Estimates for ideal, clean interfaces

When Sn(100) in contact with rock salt-structured NbN(110) is calculated with ML-r2SCAN+rVV10 (remark: this method has passed no lab check, and failed one on pairs that react), the work of separation (WoS) is 2.25 J/m². We ran ML-r2SCAN+rVV10 on PbF4(001) [I4/mmm]/BN(0001) [P63/mmc] and found that its work of interfacial separation is 0.45 J/m². When Pbam Y4C5(010) on P63mc Ru7B3(0001) is calculated with ML-r2SCAN+rVV10, the work of interfacial separation is 4.74 J/m². We ran ML-r2SCAN+rVV10 on I4/mmm Bi2O2Se(103) on P-3m1 MgBe2N2(0001) and found that its work of interfacial separation is 0.76 J/m². We ran ML-r2SCAN+rVV10 on Mo3Si(100) [Pm-3n]/BaSiF6(10-10) [R-3m] (remark: this method failed a lab check: work of separation) and found that its work of interfacial separation is 0.46 J/m². When Fm-3m ZrB12(111) on Cmc21 Al4CO4(110) is calculated with ML-r2SCAN+rVV10 (remark: this method failed a lab check: work of separation), the work of interfacial separation is 1.52 J/m². When HoRh(110) [Pm-3m]/GaPO4(10-12) [P3121] is calculated with ML-r2SCAN+rVV10 (remark: this method failed a lab check: work of separation), the work of interfacial separation is 2.67 J/m². We ran ML-r2SCAN+rVV10 on Sc(0001) on TiO2(001) (anatase structure) (remark: this method failed a lab check: a work of adhesion's change between two substrates) and found that its work of separation (WoS) is 3.14 J/m². We ran ML-r2SCAN+rVV10 on PtTe2(0001) [P-3m1]/Ti8C5(0001) [R-3m] and found that its work of interfacial separation is 2.63 J/m². When I4/mmm ZrH2(101) on Pm-3m ZrRu(111) is calculated with ML-r2SCAN+rVV10, the work of interfacial separation is 3.02 J/m². When Al(001) on RhSi(110) (FeSi structure) is calculated with ML-r2SCAN+rVV10 (remark: this method has passed no lab check, and failed one on pairs that react), the work of separation (WoS) is 2.27 J/m². We ran ML-r2SCAN+rVV10 on Zr3O(10-11) [R-3c]/Ti2GaC(0001) [P63/mmc] and found that its work of interfacial separation is 3.01 J/m².